These calculated values have been blurred a little, so none is exact

Formula & Case & Method & Remark & Result \\
\hline
baddeleyite-type hafnium(IV) oxide & calcium–yttrium complex (CaHf–YHf) & approximate HSE06 & the host may rearrange around Ca_Hf–Y_Hf(0); the host may rearrange around Ca_Hf–Y_Hf(-1) & (0/-1) charge transition level above the VBM 0.76 eV \\
α-aluminum(III) oxide & hafnium–nitrogen complex (HfAl–NO) & approximate HSE06 & - & (+1/0) charge transition level above the VBM 1.92 eV \\